Estimated by a model fitted to DFT

Within ML-estimated r²SCAN+rVV10, Pm-3m ScAl3(111) on P63/m Si3N4(10-10) (remark: this method failed a lab check: work of separation) is found to have a work per unit area to separate the interface into two free surfaces of 2.39 J/m^2.
P-6m2 NbN(10-11) on R32 Ni3S2(21-31) was studied in ML-estimated r²SCAN+rVV10, where its work per unit area to separate the interface into two free surfaces equals 2.73 J/m^2.
Within ML-estimated r²SCAN+rVV10, Fddd InOF (011) covered by P6222 NbSi2 (10-10) (remark: this method failed a lab check: work of separation) is found to have a work per unit area to separate the interface into two free surfaces of 2.01 J/m^2.
Within ML-estimated r²SCAN+rVV10, Pnnm NiSb2(010) on P4/mbm KAlF4(102) (remark: this method failed a lab check: work of separation) is found to have a work per unit area to separate the interface into two free surfaces of 0.21 J/m^2.
Pt (111) deposited on B-terminated MgB2 (0001) (aluminium diboride structure) was studied in ML-estimated r²SCAN+rVV10 (remark: this method has passed no lab check, and failed one on pairs that react), where its reversible work per unit area to separate the interface into two free surfaces equals 4.28 J/m^2.
Within ML-estimated r²SCAN+rVV10, P63/mmc Zr(0001) on Fd-3m C(111) (remark: this method failed a lab check: work of separation) is found to have a work per unit area to separate the interface into two free surfaces of 5.76 J/m^2.
Within ML-estimated r²SCAN+rVV10, Cmcm TaB (111) covered by P213 CoSi (100) is found to have a work per unit area to separate the interface into two free surfaces of 4.13 J/m^2.
Within ML-estimated r²SCAN+rVV10, I4/m Ti5Te4 (100) covered by I-4 Ti3Ge (101) is found to have a work per unit area to separate the interface into two free surfaces of 1.77 J/m^2.
Within ML-estimated r²SCAN+rVV10, Pnma CaSnO3 (010) covered by I-4 ZnAl2Se4 (001) is found to have a work per unit area to separate the interface into two free surfaces of 1.64 J/m^2.
P21/c Pt5Se4 (001) covered by I4/mmm In (110) was studied in ML-estimated r²SCAN+rVV10, where its work per unit area to separate the interface into two free surfaces equals 1.4 J/m^2.
P41212 SiO2 (101) covered by P-6m2 MoP (10-11) was studied in ML-estimated r²SCAN+rVV10 (remark: this method failed a lab check: work of separation), where its work per unit area to separate the interface into two free surfaces equals 2.39 J/m^2.
I4/mmm Pa (110) covered by Pnma Ni2Ge (101) was studied in ML-estimated r²SCAN+rVV10, where its work per unit area to separate the interface into two free surfaces equals 3.96 J/m^2.